Surrogate-model predictions

{"compound": "bixbyite In2O3", "system": "Mo on In's site next to interstitial H", "method": "surrogate HSE06", "charge-neutral pair binding energy [eV]": -0.28}
{"compound": "zinc-blende BAs", "system": "vacancy of As next to interstitial Ni", "method": "surrogate HSE06", "remark": "shallow levels aren't counted", "transition level for +1/0 relative to the VBM [eV]": 0.54}
{"compound": "wurtzite AlN", "system": "Li_Al-K_i pair", "method": "surrogate HSE06", "binding energy of the pair in charge state 0 [eV]": 1.4}
{"compound": "3C-SiC", "system": "complex of Ge at a Si site and Sc in place of one C atom", "method": "ML-estimated HSE06", "remark": "shallow levels aren't counted", "ε(+1/0) above the valence band maximum [eV]": 1.17}
{"compound": "monoclinic ZrO2", "system": "Ca_Zr bound to a nearest-neighbour Zr vacancy in the -6 charge state", "method": "estimated r2SCAN", "migration barrier [eV]": 2.32}
{"compound": "wurtzite ZnO", "system": "nearest-neighbor pair of scandium replacing a zinc atom and lanthanum at a zinc site", "method": "surrogate HSE06", "energy gain upon La_Zn(+1) + Sc_Zn(+1) → La_Zn–Sc_Zn(+2) [eV]": -0.36}
{"compound": "wurtzite GaN", "space_group": "P63mc", "system": "nearest-neighbor pair of yttrium replacing a gallium atom and iron at a gallium site", "method": "ML-predicted HSE06", "remark": "shallow levels aren't counted", "transition level above valence band (+1/0) [eV]": 0.06}
{"compound": "baddeleyite-type HfO2", "system": "1NN complex of O on the Hf sublattice with Si on the Hf sublattice", "method": "ML-predicted HSE06", "defect-pair binding energy for O_Hf(+2) + Si_Hf(0) → O_Hf–Si_Hf(+2) [eV]": 1.34}
{"compound": "HfSiO4", "space_group": "I41/amd", "system": "substitutional tungsten on the silicon sublattice next to a missing silicon atom", "method": "ML-HSE06", "binding energy of the pair in charge state -4 [eV]": 0.24}
{"compound": "wurtzite BeO", "system": "F occupying one O site and a single C atom replacing O side by side", "method": "ML-HSE06", "remark": "shallow levels aren't counted", "energy of the +4/+3 transition above the valence band top [eV]": 0.85}
{"compound": "rutile TiO2", "system": "complex of interstitial F and a Mn atom at an interstitial site", "method": "ML-estimated HSE06", "remark": "shallow levels aren't counted", "+3/+2 charge-state transition energy above the VBM [eV]": 1.2}
{"compound": "diamond", "system": "first-neighbour pair formed by interstitial N and one O atom in place of a host C atom", "method": "ML-estimated HSE06", "binding energy of the neutral pair [eV]": 4.41}
{"compound": "zinc-blende GaP", "system": "Ni interstitial beside interstitial N", "method": "estimated HSE06", "stabilization energy of the pair in N_i(0) + Ni_i(0) → N_i–Ni_i(0) [eV]": 0.71}
{"compound": "zinc-blende CdTe", "system": "nearest-neighbor pair of a lithium interstitial and an extra, interstitial lithium atom", "method": "ML-estimated HSE06", "binding energy for all-neutral constituents [eV]": -0.29}
{"compound": "germanium", "system": "complex of a single S atom replacing Ge and one O atom in place of a host Ge atom at nearest-neighbour separation", "method": "estimated HSE06", "binding energy (positive if they attract) (O_Ge(+1) + S_Ge(+1) → O_Ge–S_Ge(+2)) [eV]": 2.27}
{"compound": "hexagonal La2O3", "space_group": "P-3m1", "system": "nearest-neighbor pair of a Fe interstitial and a Re atom occupying a La site", "method": "ML-HSE06", "binding energy of the -4 complex [eV]": 1.13}